Machine-learning estimates, not calculations

estimated r²SCAN+rVV10 run on film of orthorhombic In4Te3 (010) on rhombohedral MnTiO3 (0001) finished: work of separation = 0.62 J/m²
estimated r²SCAN+rVV10 run on film of fcc Al (110) on hexagonal Cr2AlC (0001) finished: work of separation = 4.33 J/m²